Machine-learning estimates, not calculations

[surrogate r2SCAN+rVV10] fcc Al (111)/orthorhombic BiTi₈O₇ (010) interface: work of separation = 1.46 J/m²
[surrogate r2SCAN+rVV10] cubic InP (100)/orthorhombic BaTiO₃ (010) interface: work of separation = 0.84 J/m²